Surrogate-model predictions

crystal; functional; remark; result
hexagonal TaS2(0001)/cubic ZnSe(100) stack; estimated r²SCAN+rVV10; this method failed a lab check: work of separation; work of separation (WoS) 0.42 J m⁻²
Rh(111) in contact with Sn-terminated 211 MAX-structured Ti2SnC(0001); estimated r²SCAN+rVV10; this method has passed no lab check, and failed one on pairs that react; interfacial cleavage energy 3.75 J m⁻²
Cmcm V2B3(111) on P4/nmm AgLaOS(001); estimated r²SCAN+rVV10; this method failed a lab check: work of separation; work of separation (WoS) 1.81 J m⁻²
hexagonal Ni3N(11-21)/tetragonal Ta2Si(101) stack; estimated r²SCAN+rVV10; -; work of separation (WoS) 4.82 J m⁻²
cubic ScPt3(100)/tetragonal Si3Ge(210) [diamond structure (310)] stack; estimated r²SCAN+rVV10; this method failed a lab check: work of separation; work of separation (WoS) 3.85 J m⁻²
P63/mmc Zr(0001) on Fd-3m Si(100); estimated r²SCAN+rVV10; this method failed a lab check: work of separation; work of separation (WoS) 3.61 J m⁻²
hexagonal Pt2B(0001)/orthorhombic Li2PdO2(011) stack; estimated r²SCAN+rVV10; this method failed a lab check: work of separation; work of separation (WoS) 1.24 J m⁻²
L12 HfIr3(100)/orthorhombic BaCO3(101) stack; estimated r²SCAN+rVV10; this method failed a lab check: work of separation; work of separation (WoS) 1.14 J m⁻²
fcc Cu(111)/B20 PdGa(100) stack; estimated r²SCAN+rVV10; -; work of separation (WoS) 2.68 J m⁻²
γ-Li3PO4(100)/orthorhombic RuSb2(010) stack; estimated r²SCAN+rVV10; -; work of separation (WoS) 0.34 J m⁻²
Sn(100) on AlN(10−10) (wurtzite structure); estimated r²SCAN+rVV10; this method failed its lab check; interfacial cleavage energy 1.23 J m⁻²
cubic PtSn2(110)/NaCl-type TbTe(100) stack; estimated r²SCAN+rVV10; -; work of separation (WoS) 1.1 J m⁻²
I-42d CuGaSe2(101) on I-42d AgGaS2(101); estimated r²SCAN+rVV10; -; work of separation (WoS) 1.41 J m⁻²
NiAs-type RhTe(10-10)/cubic InP(110) stack; estimated r²SCAN+rVV10; this method failed a lab check: work of separation; work of separation (WoS) 1.29 J m⁻²
Ga(010) in contact with X2 oxyorthosilicate-structured Y2SiO5(001); estimated r²SCAN+rVV10; this method failed a lab check: a work of adhesion's change between two substrates; interfacial cleavage energy 0.92 J m⁻²
Cmcm InBr(010) on Pbca ZnSb(001); estimated r²SCAN+rVV10; -; work of separation (WoS) 0.31 J m⁻²
rhombohedral GaF3(01-12)/rhombohedral RbErO2(10-14) stack; estimated r²SCAN+rVV10; -; work of separation (WoS) 0.72 J m⁻²
hexagonal Hf(0001)/orthorhombic Ag2SO4(011) stack; estimated r²SCAN+rVV10; this method failed a lab check: work of separation; work of separation (WoS) 2.86 J m⁻²
413 MAX phase AlTi4N3(0001)/cubic TiIr3(110) stack; estimated r²SCAN+rVV10; -; work of separation (WoS) 5.89 J m⁻²
cubic TiN(100)/rocksaline MgMoN2(10-12) stack; estimated r²SCAN+rVV10; this method failed a lab check: work of separation; work of separation (WoS) 2.31 J m⁻²
Cd(0001) in contact with W5Si3-structured W5Si3(101); estimated r²SCAN+rVV10; this method has passed no lab check, and failed one on pairs that react; interfacial cleavage energy 2.18 J m⁻²
P63/mmc Sr(10-10) on P63mc InN(0001)B; estimated r²SCAN+rVV10; this method failed a lab check: work of separation; work of separation (WoS) 2.86 J m⁻²
tetragonal Zr3GeO8(001)/orthorhombic Ca2Sn(100) stack; estimated r²SCAN+rVV10; -; work of separation (WoS) 1.16 J m⁻²
Pm-3m NiAl(111) on Im-3m V(100); estimated r²SCAN+rVV10; -; work of separation (WoS) 4.32 J m⁻²